Na2NiN4 in C2/m was studied in ML-HSE06, where its high-frequency dielectric constant equals 4.6. Mn3MoO6 in R-3 was studied in ML-HSE06, where its high-frequency dielectric constant equals 6.0. NbZn₃LiO₆ in Pm, no. 6 was studied in ML-HSE06, where its high-frequency dielectric constant equals 3.9. Re₃NiLa₅O₁₆ in P1̄, no. 2 was studied in ML-HSE06, where its high-frequency dielectric constant equals 5.3. Within ML-r2SCAN, Mg3Al2P4 in C2/c is found to have a r2SCAN-calculated ε_inf of 8. V₂Fe₂O₇ in C2/c, no. 15 was studied in ML-HSE06, where its high-frequency dielectric constant equals 4.8. Within ML-r2SCAN, Cd2NiS3 in Imm2 is found to have a r2SCAN-calculated ε_inf of 7.0. PbMgN₂ in I4̄2d, no. 122 was studied in ML-r2SCAN, where its high-frequency dielectric constant equals 8. Within ML-r2SCAN, TaCd4I3O14 in P2/m is found to have a high-frequency dielectric constant of 4.4. AlZn₂AgS₄ in I4̄2m, no. 121 was studied in ML-HSE06, where its high-frequency dielectric constant equals 5.2. Within ML-HSE06, AlGaZn₄As₂Se₄ in C2, no. 5 is found to have a high-frequency dielectric constant of 7.0. Within ML-HSE06, InAcTeO₆ in P312, no. 149 is found to have a high-frequency dielectric constant of 3.4. magnesium tetraborate in Cmcm, no. 63 was studied in ML-r2SCAN, where its high-frequency dielectric constant equals 2.9. Within ML-r2SCAN, TlNdS₂O₈ in Pbcn, no. 60 is found to have a high-frequency dielectric constant of 2.9. TiCo6F16 in C2/c was studied in ML-HSE06, where its high-frequency dielectric constant equals 2.4. SiGe₂MoO₉ in P3m1, no. 156 was studied in ML-r2SCAN, where its high-frequency dielectric constant equals 3.6.